Estimated by a model fitted to DFT

Within estimated DFT-HSE06, Si on Ga's site next to interstitial Li in zinc-blende GaP (F-43m) is found to have a pair binding energy (Fermi level at the valence band maximum, positive if bound) of -0.43 eV.

Interstitial In (In(i)) diffusion in ZnSe (q=+3) was studied in ML-estimated DFT-r2SCAN, where its migration barrier equals 1.25 eV.

A pair made of Cu substituting for Ga and Ni substituting for Ga in GaN was studied in surrogate DFT-HSE06, where its pair binding energy (Cu(Ga)× + Ni(Ga)× → (Cu(Ga)–Ni(Ga))×, positive if bound) equals 0.47 eV.

A pair made of Al on a lattice site and Cl on a lattice site in diamond (C) was studied in surrogate DFT-HSE06, where its pair binding energy (Fermi level at the valence band maximum, positive if bound) equals 3.19 eV.